Estimates, from a fitted model

Columns: ML-estimated rigidity modulus [gigapascals]; ML-estimated Young's modulus [GPa]; ML-estimated bulk modulus [GPa]; ML-estimated melting point [K]; ML-estimated highest phonon frequency ω_max [cm⁻¹]
Pd$_3$Al is 59 170 173 1632 270
EuRbF$_3$ is 20 52 41.5 1278 310
Pt$_3$SrBa$_2$O$_6$ is 26 69 89 1724 630
Fe$_{0.1}$Co$_{3.9}$ is 79 207 187 1713 270
hexagonal As$_2$Co$_3$PPd$_3$ [P$\bar{6}$2m, hexagonal] is 54 145 161 1273 370
barium disulfate is 13 32.9 29.8 784 1300
orthorhombic RhMn$_2$O$_2$ [Cmmm, orthorhombic] is 55 143 143 1624 510
Cs$_3$SbO$_4$ is 11 28.6 28.9 1208 700
TbB$_{5.6}$Si$_{0.1}$ is 90 218 171 2707 1300
Cd$_{2.95}$Be$_{0.05}$P$_2$ is 24 62 65 1080 360
dinickel germanide is 49 135 178 1310 290
hexagonal GeC$_{1.017}$Al$_{0.0075}$B$_{0.0075}$ [P6$_3$mc, hexagonal] is 150 337 183 1901 840
Ti$_3$Si$_{0.7}$Sn$_{0.3}$C$_2$ is 130 311 173 2440 680
cubic Pd$_{0.97}$Pt$_{0.03}$ [Fm$\bar{3}$m, cubic] is 48 134 197 1791 220
beryllium cesium neodymium selenide BeCsNdSe3 is 16 39.3 26.4 1483 420
Cr2GeRh [P63/mmc] is 71 187 163 1649 260